Estimates, from a fitted model

For each compound: ML-estimated band gap [electron volts]; ML-estimated static dielectric constant; ML-estimated atomic volume Ω [Å³]
AgGa(SiSe$_{3}$)$_{2}$ is 2.5 9.9 24.0
Cd$_{0.5}$Zn$_{0.52}$S$_{0.48}$Te$_{0.5}$ is 2.1 9.9 26.1
Sr$_{3}$Sn$_{6}$MgLiAs$_{7}$ is 0.52 26.1 25.7
MgP$_{2}$O$_{6}$ is 8.5 5.6 11.58
Ba$_{2}$In$_{2}$Te$_{5}$ is 1.4 14.4 36.7
CdIn$_{4}$Sb$_{4}$Se is 0.33 15.8 32.9
Na$_{4}$Cl$_{0.7}$Br$_{1.3}$O is 4.0 8.3 21.3
Cd$_{0.96}$Zn$_{0.04}$P is 1.1 18.9 21.6
NaSbH$_{4}$O$_{4}$ is 4.4 6.9 11.26
Cu1.2Li0.8CdSnSe4 is 1.2 11.2 24.9
SrV$_{2}$Pb$_{2}$O$_{8}$ is 2.9 23.6 15.08
Er0.1Ho1.9CaSe4 is 2.3 14.9 26.5
Zn$_{0.96}$Mn$_{0.04}$Te is 2.3 10.3 28.2
Mg1.95Ni0.05SiO4 is 7.0 6.8 10.04
CdGa$_{1.96}$Al$_{0.04}$S$_{4}$ is 3.5 8.9 22.4
ScSO4 is 6.2 8.7 12.48